crystal & space group & system & functional & remark & result \\
\hline
Al$_{5}$B$_{3}$C$_{6}$ & Cm & missing carbon atom, at the defect's most favorable μ limit & ML-r²SCAN with HSE06 band edges & further charges may be stable & formation energy with the Fermi level at midgap 1.74 eV \\
SrY$_{2}$O$_{4}$ & Fd$\bar{3}$m & nitrogen on the oxygen site, at the defect's most favorable μ limit & ML-r²SCAN with HSE06 band edges & further charges may be stable & formation energy with the Fermi level at midgap 1.82 eV \\
Zn$_{4}$S$_{3}$Se & P$\bar{4}$3m & germanium on the selenium site & an ML model of the study of a defect (r²SCAN+rVV10, against HSE06's band edges) & further charges may be stable & formation energy of the defect with the Fermi level at mid-gap, under growth conditions that favour it 2.41 eV \\
Mg$_{5}$Zn$_{5}$Te$_{6}$S$_{4}$ & P$\bar{4}$m2 & fluorine in an interstitial position & an ML model of the study of a defect (r²SCAN, against HSE06's band edges) & further charges may be stable & formation energy of the defect with the Fermi level at mid-gap, under growth conditions that favour it 0.67 eV \\
FeP$_{4}$ & P2$_{1}$/c & boron on the phosphorus site, at the defect's most favorable μ limit & ML-r²SCAN with HSE06 band edges & further charges may be stable & formation energy with the Fermi level at midgap 2.01 eV \\
MgZnBeS$_{3}$ & Cc & magnesium-on-zinc antisite defect, at the defect's most favorable μ limit & ML-r²SCAN+rVV10 with HSE06 band edges & further charges may be stable & formation energy with the Fermi level at midgap 0.04 eV \\
YFeO3 & Pnma & interstitial H & an ML model of the study of a defect (r²SCAN, against HSE06's band edges) & further charges may be stable & formation energy of the defect with the Fermi level at mid-gap, under growth conditions that favour it 0.80 eV \\
MgCdGe$_{2}$P$_{4}$ & I$\bar{4}$ & missing phosphorus atom, at the defect's most favorable μ limit & ML-r²SCAN+rVV10 with HSE06 band edges & further charges may be stable & formation energy with the Fermi level at midgap 1.97 eV \\
Cd$_{2}$SnSiP$_{4}$ & I$\bar{4}$ & nitrogen on the tin site & an ML model of the study of a defect (r²SCAN, against HSE06's band edges) & further charges may be stable & formation energy of the defect with the Fermi level at mid-gap, under growth conditions that favour it 3.89 eV \\
CdTe2 & I4122 & Te vacancy, in the growth that favours it most & ML-r²SCAN+rVV10 with HSE06 band edges & further charges may be stable & formation energy with the Fermi level at midgap 1.14 eV \\
SrZnS2 & Pnma & interstitial S, in the growth that favours it most & ML-r²SCAN+rVV10 with HSE06 band edges & further charges may be stable & formation energy with the Fermi level at midgap 0.90 eV \\
CuGaTeSe & I2$_{1}$2$_{1}$2$_{1}$ & titanium on the gallium site & an ML model of the study of a defect (r²SCAN+rVV10, against HSE06's band edges) & further charges may be stable & formation energy of the defect with the Fermi level at mid-gap, under growth conditions that favour it 1.17 eV \\
TmMnTlCu2Te4 & R-3m & Te vacancy, in the growth that favours it most & ML-r²SCAN with HSE06 band edges & further charges may be stable & formation energy with the Fermi level at midgap 2.66 eV \\
BaMo$_{4}$O$_{8}$(PO$_{4}$)$_{2}$ & I$\bar{4}$2m & potassium on the barium site, at the defect's most favorable μ limit & ML-r²SCAN with HSE06 band edges & further charges may be stable & formation energy with the Fermi level at midgap 0.30 eV \\
In$_{3}$AlO$_{6}$ & R$\bar{3}$ & silver on the aluminum site, at the defect's most favorable μ limit & ML-r²SCAN with HSE06 band edges & further charges may be stable & formation energy with the Fermi level at midgap 3.28 eV \\
Na6V2Se3S2O3 & P2/c & interstitial O, in the growth that favours it most & ML-r²SCAN with HSE06 band edges & further charges may be stable & formation energy with the Fermi level at midgap 1.81 eV \\
Li3PO4 & Pmn21 & interstitial P, in the growth that favours it most & ML-r²SCAN with HSE06 band edges & further charges may be stable & formation energy with the Fermi level at midgap 6.16 eV \\
K$_{6}$Na$_{3}$GaSb$_{4}$ & P6$_{3}$/mmc & magnesium on the gallium site, at the defect's most favorable μ limit & ML-r²SCAN+rVV10 with HSE06 band edges & further charges may be stable & formation energy with the Fermi level at midgap 0.49 eV \\
K$_{6}$Ba$_{5}$As$_{6}$ & P6$_{3}$cm & hydrogen in an interstitial position & an ML model of the study of a defect (r²SCAN+rVV10, against HSE06's band edges) & further charges may be stable & formation energy of the defect with the Fermi level at mid-gap, under growth conditions that favour it 0.43 eV \\
MgSc2Te4 & Pnma & interstitial H & an ML model of the study of a defect (r²SCAN+rVV10, against HSE06's band edges) & further charges may be stable & formation energy of the defect with the Fermi level at mid-gap, under growth conditions that favour it 1.69 eV \\
LiTaO$_{2}$ & P6$_{3}$/mmc & hydrogen in an interstitial position & an ML model of the study of a defect (r²SCAN+rVV10, against HSE06's band edges) & further charges may be stable & formation energy of the defect with the Fermi level at mid-gap, under growth conditions that favour it 2.92 eV \\
AgRhO$_{2}$ & R$\bar{3}$m & barium on the silver site, at the defect's most favorable μ limit & ML-r²SCAN with HSE06 band edges & further charges may be stable & formation energy with the Fermi level at midgap 3.28 eV \\
TeI$_{3}$Br & Pmn2$_{1}$ & hydrogen in an interstitial position & an ML model of the study of a defect (r²SCAN+rVV10, against HSE06's band edges) & further charges may be stable & formation energy of the defect with the Fermi level at mid-gap, under growth conditions that favour it 1.23 eV \\
LaSi$_{2}$P$_{6}$ & Cmc2$_{1}$ & copper in an interstitial position, at the defect's most favorable μ limit & ML-r²SCAN with HSE06 band edges & further charges may be stable & formation energy with the Fermi level at midgap 0.78 eV \\